{"compound": "a-Hf0.91Al0.09O1.28N0.45", "method": "ML-r²SCAN+rVV10", "remark": "a learned potential made the glass", "formation energy [eV/atom]": -3.1}
{"compound": "a-TiO2-HfO2-Al2O3 (36.2 mol% HfO2 and 13 mol% Al2O3, balance TiO2)", "method": "ML-r²SCAN+rVV10", "remark": "a learned potential made the glass", "formation energy [eV/atom]": -3.4}
{"compound": "a-Ta2O5-Al2O3-Sc2O3 (40 mol% Al2O3 and 7 mol% Sc2O3, balance Ta2O5)", "method": "ML-r²SCAN+rVV10", "remark": "a learned potential made the glass", "formation energy [eV/atom]": -3.1}
{"compound": "a-Te56Sb26Ge18", "method": "ML-r²SCAN+rVV10", "remark": "a learned potential made the glass", "formation energy [eV/atom]": 0.0}